Na3ScNp2S6 (sodium scandium neptunium sulfide) in No. 12
functional: ML-r2SCAN+rVV10
effective mass (holes): 1.7 m_0

Sr2Ca3Mg9In16 intermetallic in No. 166, v_Sr^{0} center, Sr-rich
functional: ML-DFT (r2SCAN)
defect formation energy: 2.3 eV

NbSbO4 in Pna21, W on Nb's site
functional: ML-DD-RSH-CAM
remark: further charges may be stable
(+/0) CTL above the VBM: 3.1 eV

MgBe2Ga2N4 (magnesium beryllium gallium nitride) in No. 164
functional: ML-DFT (r2SCAN)
r2SCAN-calculated ε_inf: 5.1

interface of ZnTe0.875Se0.125 with ZnTe0.5Se0.5, pseudomorphic on InP(001)
functional: ML-HSE06 with spin–orbit coupling
remark: this method failed a lab check
ΔE_v (ZnSe0.125Te0.875 relative to ZnSe0.5Te0.5): 0.4 eV

ZnZrPdGa intermetallic in No. 216
functional: ML-DFT (r2SCAN)
formation energy: -0.6 eV per atom

Ra4CaO5 (radium calcium oxide) in No. 87, (110) surface, from the bulk band edges
functional: ML-DFT (r2SCAN)
VBM depth below vacuum: 3.0 eV

HfZr2Ag6Te9 (hafnium zirconium silver telluride) in No. 12
functional: ML-DFT (r2SCAN)
formation energy: -0.5 eV per atom

crystalline Sc3Hf/a-HfO2
functional: ML-DFT (r2SCAN)
remark: a learned potential made the glass
work of separation W_sep without relaxation: 4.4 J/m2

lead carbonate in No. 62, Br_O center, under the most favorable growth conditions for the defect
functional: ML-r2SCAN with HSE06 band edges
remark: further charges may be stable
defect formation energy at mid-gap: 2.1 eV

hafnium molybdate in No. 15, Cl_O center
functional: ML-r2SCAN with HSE06 band edges
remark: further charges may be stable
(+/0) CTL above the VBM: 3.2 eV

Ti4N5 (titanium nitride) in No. 12
functional: ML-DFT (r2SCAN)
incompressibility: 247 GPa

LiZr2O3 (lithium zirconium oxide) in No. 193, v_Zr center
functional: ML-r2SCAN+rVV10 with HSE06 band edges
remark: further charges may be stable
(+/0) CTL above the VBM: 0.2 eV

Nb2CGe2 bilayer
functional: ML-r2SCAN+rVV10
remark: this method failed a lab check
work of adhesion (W_ad): 0.42 J/m2

interface of ZnTe0.4375S0.5625 with In0.5Al0.3125Ga0.1875P, pseudomorphic on Hg0.5625Zn0.4375S0.5Se0.5(110)
functional: ML-HSE06 with spin–orbit coupling
remark: this method failed a lab check
ΔE_c (In0.5Al0.3125Ga0.1875P relative to ZnS0.5625Te0.4375): 0.0 eV

CsKPtSe3 (cesium potassium platinum selenide) in No. 11
functional: ML-DFT (r2SCAN)
κ_L (avg., isotopically pure, 300 K, r2SCAN-BTE): 0.9 W/(m K)